Machine-learning estimates for possibly hypothetical materials:

We ran ML-r2SCAN meta-GGA on a Hf3Cu gate electrode on a-ZrO2 (remark: a learned potential made the glass) and found that its unrelaxed work of separation is 4.21 J/m².
When a largely disordered PbTa gate electrode on a-ZrO2, with 2 O/nm² at the interface is calculated with ML-r2SCAN meta-GGA (remark: a learned potential made the glass), the unrelaxed work of separation is 2.08 J/m².
We ran ML-r2SCAN meta-GGA on crystalline W3Tc on amorphous Al2O3 (remark: a learned potential made the glass) and found that its unrelaxed work of separation is 2.28 J/m².
When a CdLu gate electrode on a-ZrO2 is calculated with ML-r2SCAN meta-GGA (remark: a learned potential made the glass), the unrelaxed work of separation is 3.60 J/m².